Estimates from a network trained on simulations for materials that may not exist (not first-principles results):

CeZrRu2 (space group P4/mmm) was studied in ML-DFT (r2SCAN), where its formation energy equals -0.5 eV/atom.
Within ML-DFT (r2SCAN), paired Zn-on-Ge and Ge-on-Zn antisites in Ge4Nd2Zn5 (space group Amm2) (charge: 0) is found to have an energy to exchange two nearby atoms of 0.7 eV.
Cs3Ac2LaCdSe7 (space group P-1) was studied in ML-hybrid DFT (HSE06), where its predicted band gap equals 3.0 eV.
Within ML-hybrid DFT (HSE06), Ca15Zn6Ag10Sb5As3 (space group Imm2) is found to have a predicted band gap of 0.0 eV.